Machine-learning estimates, not calculations

Q: What does ML-estimated r²SCAN+rVV10 give for spinel Mg2GeO4(110) deposited on orthorhombic SrSnO3(001)?
A: The separation work is 3.2 J m⁻².

Task: estimate the ML-estimated r²SCAN+rVV10 result for cubic LaMg2(100) deposited on hexagonal Na3Sb(0001) (remark: this method failed a lab check: work of separation).
Answer: separation work 0.9 J m⁻²

Q: What does ML-estimated r²SCAN+rVV10 give for P-6m2 MoC(11-20) on I4/mcm Mo5Si3(100)?
A: The separation work is 4.3 J m⁻².

Q: What does ML-estimated r²SCAN+rVV10 give for cubic HfO2(110) deposited on cubic Sc2O3(110)?
A: The separation work is 3.4 J m⁻².

Task: estimate the ML-estimated r²SCAN+rVV10 result for CrB-type TaB(010) deposited on wurtz-stannite Cu2MgSiS4(110) (remark: this method failed a lab check: work of separation).
Answer: separation work 2.1 J m⁻²

Task: estimate the ML-estimated r²SCAN+rVV10 result for orthorhombic Ti3B4(001) deposited on rutile IrO2(110).
Answer: separation work 5.4 J m⁻²

Q: What does ML-estimated r²SCAN+rVV10 give for rhombohedral Bi(01-12) deposited on cubic ScAl3(100)?
A: The separation work is 1.5 J m⁻².

Q: What does ML-estimated r²SCAN+rVV10 give for cubic TiW(110) [bcc (110)] deposited on pyrite-type RuTe2(110) (remark: this method failed a lab check: work of separation)?
A: The separation work is 3.3 J m⁻².

Task: estimate the ML-estimated r²SCAN+rVV10 result for CsCl-type YbPd(111) deposited on cubic CoAl(110).
Answer: separation work 2.8 J m⁻²

Task: estimate the ML-estimated r²SCAN+rVV10 result for hexagonal Pt2B(10-10) deposited on hexagonal NiAs(10-11).
Answer: separation work 2.5 J m⁻²

Task: estimate the ML-estimated r²SCAN+rVV10 result for bcc Mo(110) deposited on orthorhombic SrSn(001).
Answer: separation work 2.1 J m⁻²

Q: What does ML-estimated r²SCAN+rVV10 give for La(111) in contact with N-ended tungsten carbide-type TaN(10−12) (remark: this method has passed no lab check, and failed one on pairs that react)?
A: The ideal work of separation (W_sep) is 3.3 J m⁻².

Task: estimate the ML-estimated r²SCAN+rVV10 result for hexagonal MoN(10-10) deposited on B2 YAg(100).
Answer: separation work 3.5 J m⁻²

Task: estimate the ML-estimated r²SCAN+rVV10 result for marcasite-type NiSb2(101) deposited on TaN(10-10) (P-6m2).
Answer: separation work 0.9 J m⁻²

Task: estimate the ML-estimated r²SCAN+rVV10 result for α-MoGe2(100) deposited on hcp Os(10-10).
Answer: separation work 4.1 J m⁻²

Q: What does ML-estimated r²SCAN+rVV10 give for I4/mcm W2B(101) on Pbca ZnAs(001) (remark: this method failed a lab check: work of separation)?
A: The separation work is 2.8 J m⁻².

Q: What does ML-estimated r²SCAN+rVV10 give for Ce(001) on VB(111) (CrB structure) (remark: this method has passed no lab check, and failed one on pairs that react)?
A: The ideal work of separation (W_sep) is 3.3 J m⁻².

Task: estimate the ML-estimated r²SCAN+rVV10 result for Fm-3m Rh2P(111) on Pm-3m Ni3Si(110).
Answer: separation work 4.2 J m⁻²

Task: estimate the ML-estimated r²SCAN+rVV10 result for cubic TmAu(110) deposited on cubic CdS(110) (remark: this method failed a lab check: work of separation).
Answer: separation work 1.6 J m⁻²

Q: What does ML-estimated r²SCAN+rVV10 give for CrB-type NiB(111) deposited on monoclinic Zn2V2O7(110) (remark: this method failed a lab check: work of separation)?
A: The separation work is 1.2 J m⁻².

Q: What does ML-estimated r²SCAN+rVV10 give for orthorhombic CsO(011) deposited on hexagonal AlN(11-20)?
A: The separation work is 0.4 J m⁻².

Task: estimate the ML-estimated r²SCAN+rVV10 result for La(001) in contact with B-ended ReB2(0001) (remark: this method has passed no lab check, and failed one on pairs that react).
Answer: ideal work of separation (W_sep) 3.5 J m⁻²

Q: What does ML-estimated r²SCAN+rVV10 give for bcc Nb(110) deposited on tetragonal Sr2ZnN2(001) (remark: this method failed a lab check: work of separation)?
A: The separation work is 2 J m⁻².

Task: estimate the ML-estimated r²SCAN+rVV10 result for hexagonal Hf(0001) deposited on orthorhombic BaPdS2(110) (remark: this method failed a lab check: work of separation).
Answer: separation work 3.2 J m⁻²

Task: estimate the ML-estimated r²SCAN+rVV10 result for Im-3m Ta(100) on Pnma SrZrO3(001) (remark: this method failed a lab check: work of separation).
Answer: separation work 2.4 J m⁻²

Q: What does ML-estimated r²SCAN+rVV10 give for Pm-3m YbHg(110) on Immm V3B4(110)?
A: The separation work is 2.6 J m⁻².

Q: What does ML-estimated r²SCAN+rVV10 give for R-3m NaYS2(0001) on Fm-3m Rb2SnCl6(111)?
A: The separation work is 0.4 J m⁻².

Q: What does ML-estimated r²SCAN+rVV10 give for orthorhombic ScSi(001) deposited on orthorhombic TiSi(001)?
A: The separation work is 2.1 J m⁻².

Q: What does ML-estimated r²SCAN+rVV10 give for orthorhombic CaZrO3(010) deposited on tetragonal ZrO2(001)?
A: The separation work is 1.8 J m⁻².

Task: estimate the ML-estimated r²SCAN+rVV10 result for cubic LuRh2(111) deposited on L12 VIr3(100).
Answer: separation work 5.4 J m⁻²

Q: What does ML-estimated r²SCAN+rVV10 give for chalcopyrite CuInTe2(110) deposited on hexagonal SrCuAs(10-10)?
A: The separation work is 0.8 J m⁻².

Q: What does ML-estimated r²SCAN+rVV10 give for P-3m1 Ba5Ta4O15(0001) on P-3m1 MgCl2(0001)?
A: The separation work is 0.3 J m⁻².